| formula | symmetry | system | method | E_f (close antisite pair) [eV] |
|---|---|---|---|---|
| AgInTe2 | Pna2_1 | (Ag_In + In_Ag) defect complex, charge: 0 | ML-r²SCAN | 0.78 |
| NiAsO2 | P2/c | Ni and As on each other's sites, charge: 0 | ML-r²SCAN | 2.11 |